Wherever a method is named below, the value is a machine-learned estimate of what it would give, not a calculation or measurement. Some random noise has been added.

The surrogate HSE06 prediction for the pairwise binding energy of a defect pair in anatase TiO2 with the O monovacancy next to substitutional Pt on the Ti site (remark: all defects neutral) is about 3.0 eV.
For the binding energy (drop in energy from two distant neutral defects to one neutral pair) of one C atom in place of a host P atom with one Zn atom in an interstitial position as its nearest neighbour in GaP (F-43m), surrogate HSE06 yields 1.5 eV.
The predicted pair binding energy (neutral charge states, negative if unbound) for bixbyite In2O3 with Te on the O sublattice sitting right next to substitutional F on the O site, using surrogate HSE06, is 0.1 eV.
Note that the surrogate HSE06 defect-pair binding energy (all species neutral, positive for attraction) for a defect pair in GeO2 (P42/mnm) with substitutional Ta on the Ge site next to the Mo_i defect is 0.80 eV.
With the surrogate HSE06 functional, the pair binding energy (neutral charge states, negative if unbound) for a pair of adjacent defects in zinc-blende GaP comprising a single B interstitial and an interstitial Cl atom works out to about 1.91 eV.
The surrogate HSE06 neutral-pair binding energy (positive when the pair is more stable than its separate neutral parts) for Sr occupying one Hf site as a nearest neighbour of H at an interstitial site in polar orthorhombic HfO2 is 5.3 eV.
Entry for the Mo_i defect adjacent to As on the B sublattice in cubic BN (remark: all defects neutral): surrogate HSE06 pairwise binding energy = 1.2 eV.
